Machine-learning estimates, not calculations

P63/mmc Ta2GaC(0001) on C2/m Nb6C5(11-1); surrogate r2SCAN+rVV10; work of separation per unit area: 4.22 J m-2